Estimates from a network trained on simulations (not first-principles results):

When monoclinic K₂CaAs₂O₇ (P2₁/c) is calculated with ML-r2SCAN meta-GGA, the conduction-band effective mass is 0.54 m0.
We ran ML-r2SCAN meta-GGA on monoclinic Tm₂AlFe₇Ni₁₄Pt₂ (Pm) and found that its Drude plasma frequency is 3.27 eV.
We ran ML-r2SCAN meta-GGA on trigonal Rb₂Sc(HVO₃)₂Cl (P-3m1) (remark: without LO-TO splitting) and found that its top zone-centre optical mode is 2575 cm^-1.
When amorphous Zn83Si17 oxide is calculated with ML-r2SCAN+rVV10 (remark: a learned potential made the glass), the Young's modulus E is 85 GPa.
When monoclinic K₂InP₂S₇(100) surface (C2/m) (from the bulk band edges) is calculated with ML-HSE06 hybrid DFT, the valence band maximum below the vacuum level is 5.81 eV.
We ran ML-r2SCAN meta-GGA on triclinic Au₅Hf₂Al intermetallic (P1) and found that its Drude plasma frequency is 3.37 eV.
We ran ML-r2SCAN meta-GGA on tetragonal Y₂Au₄Ga₃Sn intermetallic (P-4m2) and found that its B0 is 104 GPa.
When amorphous Zn₅₅In₆Te₃₉ is calculated with ML-r2SCAN with HSE06's shift (remark: a learned potential made the glass; this method failed a lab check), the estimated Tauc gap is 1.39 eV.
When amorphous (B₂O₃)₀.₃₅₁(SiO₂)₀.₆₂₂(TiO₂)₀.₀₂₇ is calculated with ML-r2SCAN+rVV10 (remark: a learned potential made the glass), the Young's modulus E is 37.8 GPa.
When a silicon-for-gallium substitution in orthorhombic GaTeCl (Pnnm) is calculated with ML-r2SCAN+rVV10 with HSE06 band edges (remark: further charges may be stable), the E(0/1-) - E_VBM is 2.32 eV.
When triclinic FeTe₉Ru₃W₂ (P1) is calculated with ML-r2SCAN+rVV10, the shear modulus G is 29.0 GPa.
We ran ML-r2SCAN+rVV10, quasi-harmonic to first order on trigonal Y₃V₂GeSe₄ (P-3m1) and found that its mean linear thermal expansion coefficient at 300 K from r2SCAN is 10.4 ×10⁻⁶ K⁻¹.
We ran ML-r2SCAN+rVV10 with HSE06 band edges on Fm-3m NaBr(110) on Pnnm FeSe2(101) and found that its valence band lineup (film measured from the substrate) is -2.34 eV.
When monoclinic BaSrYTaO₆ (P2₁) is calculated with ML-r2SCAN meta-GGA, the heat of formation is -3.47 eV/atom.
We ran ML-r2SCAN meta-GGA on orthorhombic SrRhCd intermetallic (Pnma) and found that its shear modulus G is 24.8 GPa.
We ran ML-r2SCAN meta-GGA on rhombohedral Er₅Al₄Fe₅Si₅ (erbium aluminum iron silicide) (R-3m) (remark: 4f levels left out) and found that its estimated VBM–CBM gap is 0.00 eV.